Estimates, from a fitted model

ML-estimated melting point T_m [K]:
CuI2 is 649
S4Cl2O15 is 305
monoclinic PbLi2Cl6 (P21/c, monoclinic) is 573
monoclinic TeI2O8 (P21/c, monoclinic) is 719
PtSi2 is 1438
rhombohedral Be3Hf (R-3m, rhombohedral) is 2016